Estimated by a model fitted to DFT

We ran ML-r2SCAN+rVV10 on a CuAl2(110) [I4/mcm]/SrCl2(111) [Fm-3m] stack (remark: this method failed a lab check: work of separation) and found that its work of interfacial separation is 0.41 J m⁻².